# Values estimated by a neural network

According to ML-r²SCAN with HSE06's shift, a-IGTO (Sn:In:Ga = 35:34:31) (remark: a learned potential made the glass; this method failed a lab check) has a n (λ = 633 nm) of 2.05.

According to ML-r²SCAN shifted to the HSE06 gap, trigonal Sr3MgNb2O9 [No. 164] has a Δn (long-wavelength limit) of 0.019.

According to ML-r²SCAN, tetragonal V2CuSn [No. 99] has a cohesion energy calculated with SO coupling of 4.1 eV per atom.

At the ML-r²SCAN level, tetragonal AsPd4PtSe7 [No. 119] shows a formation energy per atom including spin-orbit coupling of -0.3 eV per atom.

At the ML-r²SCAN level, monoclinic Na4Ni3ClF12 [No. 14] shows a total magnetic moment per atom of 0.15 Bohr magnetons per atom.

According to ML-r²SCAN, the (001) surface plane of triclinic Ba2UO2(AsO4)2 [No. 2] has an energy of occupied surface states above the valence band maximum of 0.30 eV.

At the ML-r²SCAN+rVV10 level, the (111) surface of As2S3 [Pnma] shows a mean in-plane tensile surface stress of 0.2 N/m.

At the ML-r²SCAN level, tetragonal In3Mg4 [No. 139] shows a lowest plasmon frequency of 11 eV.

According to ML-r²SCAN shifted to the HSE06 gap, monoclinic K4NaAlSbF11 [No. 14] has a predicted onset–gap separation (E_onset − E_gap) of 0.05 eV.

At the ML-r²SCAN level, tetragonal CeTaIn4Mo7 [No. 139] shows a daylight transmission at 10 nm thickness of 17 %.

At the ML-r²SCAN level, tetragonal Ti6AuGa [No. 123] shows an elastic tensor component C33 of 184 GPa.

At the ML-r²SCAN level, monoclinic Ba3Ca3Si3Ag6Ge4 [No. 6] shows a reflectivity for light of wavelength 633 nm of 43 %.